Estimated by a model fitted to DFT

Crystal, Space group, Case, Functional, Remark, Result
β-Ga2O3, -, nearest-neighbor pair of Mg replacing a Ga atom and substitutional Ca on the Ga sublattice, surrogate HSE06, shallow levels aren't counted, transition level above valence band (0/-1) 1.1 eV
polar orthorhombic HfO2, Pca21, complex of a Mo atom occupying a Hf site and substitutional Mo on the Hf sublattice, ML-HSE06, shallow levels aren't counted, thermodynamic -4/-5 level above the valence band 5.56 eV